None of the values below was calculated or measured; each is a machine-learned estimate of what the named method would yield. Some random noise has been added.

Result for baddeleyite-structured HfO2(111) covered first with an amount of C equivalent to 0.86 ML and then with Ag(111) (remark: this method failed a lab check: a work of adhesion's change between two substrates), surrogate r²SCAN+rVV10 level, relaxed separation energy per unit area: 0.42 J m⁻².
Entry for In(101) on polar orthorhombic hafnia-structured HfO2(100) with 1.12 ML of F between them (remark: not checked against measurements): surrogate DFT-r2SCAN work of separation after relaxation = about 1.59 J m⁻².
Within surrogate DFT-r2SCAN, the work of separation after relaxation for an overlayer of Pt(111) on SnO2(101) with 1.0e15 F atoms per square centimetre at the buried interface (remark: not checked against measurements) comes to 1.0 J m⁻².
The surrogate DFT-HSE06 data give the binding energy (positive if they attract) (between neutral defects) for the F–Al complex (F$_\text{As}$–Al$_\text{i}$) in zinc-blende BAs as 4.2 eV.
Density functional theory with surrogate DFT-r2SCAN puts the segregation energy for Al on the Si sublattice at the interface between Pt3In and Si(110) (remark: an idealized interface) at -1.42 eV.
The binding energy (positive if they attract) (between neutral defects) for an Ag interstitial defect complexed with a Hf interstitial defect in hexagonal La2O3, according to surrogate DFT-HSE06, is about 0.5 eV.
For a system consisting of a complex of H substituting for As and an As vacancy in zinc-blende aluminium arsenide (F-43m), the surrogate DFT-HSE06 E_bind (positive means attraction) for neutral pair from neutral constituents is 2.19 eV.
Within the surrogate DFT-HSE06 approximation, the pairing energy (neutral pair from neutral constituents, energy released on pairing) for Hf on Si's site next to interstitial Ru in 4H-SiC (P63mc) takes the value 0.31 eV.
The predicted interfacial dopant segregation energy for a single F interstitial at the interface that Si(100) forms with RhSi (remark: an idealized interface), using surrogate DFT-r2SCAN, is -2.0 eV.
Surrogate DFT-HSE06 binding energy (positive if they attract) (between neutral defects) for the complex formed by a substitutional Cu impurity at the Zn site and a Zn interstitial (Cu_{Zn}–Zn_{i}) in B4 zinc monoxide: 3.2 eV.
With exchange and correlation described by surrogate DFT-HSE06, the pair binding energy for neutral defects (positive if bound) for the Cu$_\text{i}$-Fe$_\text{i}$ associate in monoclinic Ga$_2$O$_3$ is about -0.6 eV.
For an extra Li atom between lattice sites at an interface site in the Pt/SiGe(110) stack (remark: an idealized interface), surrogate DFT-r2SCAN gives the segregation energy per dopant atom as -1.4 eV.
Property: binding energy (neutral pair relative to its separate neutral parts, positive if bound); system: the nearest-neighbour pair of substitutional Br on the S site and a single In atom replacing W in single-layer WS2; surrogate DFT-HSE06 value: 2.4 eV.
Turning to a vacancy of Cd next to interstitial O in zinc-blende CdTe (F-43m), the surrogate DFT-HSE06 E_b (positive means attraction) for neutral defects amounts to 0.8 eV.
